Machine-learning estimates, not calculations

Ti₃AlC(100) [Pm3̄m]/Be(101̄1) [P6₃/mmc] interface by ML-r2SCAN+rVV10 => interface separation energy 3.09 J/m²
Pm-3m AuZn(111) on P-3m1 SiTe2(01-11) by ML-r2SCAN+rVV10 => interface separation energy 1.05 J/m²
Nb₃Ge(100) [Pm3̄n]/LuS(100) [Fm3̄m] interface by ML-r2SCAN+rVV10 => interface separation energy 2.38 J/m²
NaBr(100) [Fm3̄m]/Ba₃V₂O₈(0001) [R3̄m] interface by ML-r2SCAN+rVV10 => interface separation energy 0.33 J/m²
La(0001) [P6₃/mmc]/Ta₂GaC(0001) [P6₃/mmc] interface by ML-r2SCAN+rVV10 => interface separation energy 3.24 J/m²
Co(111) [Fm3̄m]/YSb(100) [Fm3̄m] interface by ML-r2SCAN+rVV10 => interface separation energy 2.35 J/m²
AlB₂(0001) [P6/mmm]/CoSi₂(111) [Fm3̄m] interface by ML-r2SCAN+rVV10 => interface separation energy 2.31 J/m²
WSi₂(001) [I4/mmm]/SrNbO₃(010) [Pnma] interface by ML-r2SCAN+rVV10 => interface separation energy 2.2 J/m²
V₃Sb(100) [Pm3̄n]/Ta₃AlC₂(0001) [P6₃/mmc] interface by ML-r2SCAN+rVV10 => interface separation energy 4.13 J/m²
Pd(001)/NaF(001) stack by ML-r2SCAN+rVV10 (remark: this method failed a lab check: a work of adhesion's change between two substrates) => work of interfacial separation per unit area 0.46 J/m²
P4/mmm FePd(101) on Cmcm YSi(010) by ML-r2SCAN+rVV10 => interface separation energy 2.59 J/m²
SiO₂(101) [P4₁2₁2]/MgB₄(100) [Pnma] interface by ML-r2SCAN+rVV10 => interface separation energy 1.91 J/m²
MoP(0001) [P6̄m2]/YSe(100) [Fm3̄m] interface by ML-r2SCAN+rVV10 => interface separation energy 2.63 J/m²
P-6m2 NbN(10-12) on P4/mmm MnPt(101) by ML-r2SCAN+rVV10 => interface separation energy 3.44 J/m²
Fm-3m Al(111) on Fm-3m Na2Te(110) by ML-r2SCAN+rVV10 (remark: this method failed a lab check: work of separation) => interface separation energy 0.48 J/m²
P4/mmm FePd(001) on Fm-3m CdF2(111) by ML-r2SCAN+rVV10 (remark: this method failed a lab check: work of separation) => interface separation energy 1.82 J/m²
CuZn(110) on HfSiO4(101) (zircon structure) by ML-r2SCAN+rVV10 (remark: this method failed a lab check: a work of adhesion's change between two substrates) => work of interfacial separation per unit area 1.16 J/m²
Sr₂PdO₃(001) [Immm]/RuSi(110) [P2₁3] interface by ML-r2SCAN+rVV10 => interface separation energy 0.96 J/m²
Ca(100) [Fm3̄m]/NiSi₂(111) [Fm3̄m] interface by ML-r2SCAN+rVV10 => interface separation energy 2.29 J/m²
P-3m1 SiTe2(0001) on Pm-3m VRh3(100) by ML-r2SCAN+rVV10 => interface separation energy 2.81 J/m²
Sr(001)/TiO2-terminated SrTiO₃(001) stack by ML-r2SCAN+rVV10 (remark: this method failed a lab check: a work of adhesion's change between two substrates) => work of interfacial separation per unit area 1.94 J/m²
I41md NbAs(001) on R-3m CdCN2(11-20) by ML-r2SCAN+rVV10 (remark: this method failed a lab check: work of separation) => interface separation energy 2.25 J/m²
Nb₆C₅(111̄) [C2/m]/DyH₂(111) [Fm3̄m] interface by ML-r2SCAN+rVV10 => interface separation energy 2.4 J/m²
I4/mmm TiH2(101) on P-3m1 MgI2(0001) by ML-r2SCAN+rVV10 (remark: this method failed a lab check: work of separation) => interface separation energy 0.2 J/m²